Q: What does ML-r2SCAN give for Mg₃Au₂Ge₂ [C2/m, monoclinic]?
A: The wavelength (dip in reflectance) is 587 nm.

Q: What does ML-r2SCAN give for Gd₁₅CdFe₄Ru₇ [Cm, monoclinic]?
A: The wavelength (dip in reflectance) is 493 nm.

Task: estimate the ML-r2SCAN result for La2BeCrSi4Mo2C2 [P4/nmm].
Answer: wavelength (dip in reflectance) 469 nm

Q: What does ML-r2SCAN give for Al₁₃Zn₇Ag₂Rh₂O₆ [Cm, monoclinic]?
A: The wavelength (dip in reflectance) is 560 nm.